In0.5625Ga0.4375As0.9375P0.0625/Al0.5625In0.4375As heterostructure, (110) orientation, at the in-plane lattice constant of Ge by ML-HSE06 + spin-orbit coupling (remark: this method failed a lab check) => valence band offset (In0.5625Ga0.4375As0.9375P0.0625 relative to In0.4375Al0.5625As) 0.3 eV
amorphous Ti0.69Al0.18Ta0.13O1.98 by ML-r²SCAN+rVV10 (remark: a learned potential made the glass) => Young's modulus (Y) 124 GPa